Estimated by a model fitted to DFT

compound  theory  remark  separation work [J m⁻²]
TiSi$_{2}$(001) (Fddd) covered by NbPd$_{3}$(112)  ML-estimated r2SCAN+rVV10  -  4
KF(100) covered by Ir$_{3}$Si$_{4}$(100)  ML-estimated r2SCAN+rVV10  this method failed a lab check: work of separation  0.56
ZrTe$_{2}$(0001) covered by Cu$_{3}$Au(111)  ML-estimated r2SCAN+rVV10  -  0.96
MgAl$_{2}$O$_{4}$(100) covered by RbF(100)  ML-estimated r2SCAN+rVV10  -  1.29
Cmcm ZrSi2(021) on P63/mmc C(0001)  ML-estimated r2SCAN+rVV10  -  0.35
Hf$_{5}$Ge$_{3}$(10$\bar{1}$0) covered by SrHg(110)  ML-estimated r2SCAN+rVV10  -  2.17
La$_{2}$O$_{2}$Se(0001) covered by PtGe(101)  ML-estimated r2SCAN+rVV10  this method failed a lab check: work of separation  1.05
CoGe$_{2}$(111) covered by SrPd$_{2}$(100)  ML-estimated r2SCAN+rVV10  -  2.55
CdF$_{2}$(111) covered by LaNi$_{2}$(111)  ML-estimated r2SCAN+rVV10  this method failed a lab check: work of separation  1.78
Cmcm YGe3(010) on Pbcn Rh2S3(100)  ML-estimated r2SCAN+rVV10  this method failed a lab check: work of separation  2.8
RuO$_{2}$(110) covered by PdGa(100)  ML-estimated r2SCAN+rVV10  -  1.7
Cmcm BaPd(010) on P3221 SiO2(01-11)  ML-estimated r2SCAN+rVV10  this method failed a lab check: work of separation  1.94